{"formula": "Ac3O3S", "sg": "R-3", "xc": "ML-r²SCAN", "Debye temperature [K]": 270}
{"formula": "Ca2TiPd3", "sg": "P4/mmm, tetragonal", "xc": "ML-r²SCAN", "Debye temperature [K]": 262}
{"formula": "Zn2Cu3Au", "sg": "P4/mmm, tetragonal", "xc": "ML-r²SCAN", "Debye temperature [K]": 252}
{"formula": "YCu3Zn2", "sg": "P63/mmc", "xc": "ML-r²SCAN", "Debye temperature [K]": 319}
{"formula": "MnMo3(PS4)6", "sg": "R3, rhombohedral", "xc": "ML-r2SCAN+U", "Debye temperature [K]": 268}
{"formula": "Ra2Bi2O5", "sg": "Ima2, orthorhombic", "xc": "ML-r²SCAN", "Debye temperature [K]": 214}
{"formula": "CuErO3", "sg": "P63/mmc", "xc": "ML-r2SCAN+U", "Debye temperature [K]": 424}
{"formula": "V4Mg2CSi", "sg": "P-3m1, trigonal", "xc": "ML-r²SCAN", "Debye temperature [K]": 592}
{"formula": "Ag25B3O18", "sg": "P-3, trigonal", "xc": "ML-r²SCAN", "Debye temperature [K]": 188}
{"formula": "Ca2RuMg3", "sg": "P63/mmc", "xc": "ML-r²SCAN", "Debye temperature [K]": 321}
{"formula": "CrCe3Ni6", "sg": "P-31c, trigonal", "xc": "ML-r²SCAN", "Debye temperature [K]": 263}
{"formula": "UW2Sb", "sg": "Pnma, orthorhombic", "xc": "ML-r²SCAN", "Debye temperature [K]": 260}
{"formula": "Sr2Mg8GaAu", "sg": "Cmcm, orthorhombic", "xc": "ML-r²SCAN", "Debye temperature [K]": 268}
{"formula": "ScZrTiRh", "sg": "P42/mmc, tetragonal", "xc": "ML-r²SCAN", "Debye temperature [K]": 341}
{"formula": "Y5NbCo6", "sg": "C2/m, monoclinic", "xc": "ML-r²SCAN", "Debye temperature [K]": 313}
{"formula": "Pt5GaP", "sg": "P4/mmm, tetragonal", "xc": "ML-r²SCAN", "Debye temperature [K]": 281}
{"formula": "Ra2CaPbO", "sg": "P4/mmm", "xc": "ML-r2SCAN+rVV10", "Debye temperature [K]": 203}
{"formula": "Ba4HfO6", "sg": "R-3c, rhombohedral", "xc": "ML-r²SCAN", "Debye temperature [K]": 302}
{"formula": "Nb3SiGe2O12", "sg": "C2/c, monoclinic", "xc": "ML-r2SCAN+U", "Debye temperature [K]": 537}
{"formula": "Zr2TiCrSi2", "sg": "Pnma, orthorhombic", "xc": "ML-r²SCAN", "Debye temperature [K]": 514}
{"formula": "Y3Ir2PdIn3", "sg": "P-62m, hexagonal", "xc": "ML-r²SCAN", "Debye temperature [K]": 233}
{"formula": "Ca8N5As", "sg": "Ibam", "xc": "ML-r2SCAN+rVV10", "Debye temperature [K]": 450}
{"formula": "LiMo2O6", "sg": "R3", "xc": "ML-r²SCAN", "Debye temperature [K]": 562}
{"formula": "Li2Dy4Te8Ir5Ru3", "sg": "Cmmm", "xc": "ML-r²SCAN", "Debye temperature [K]": 258}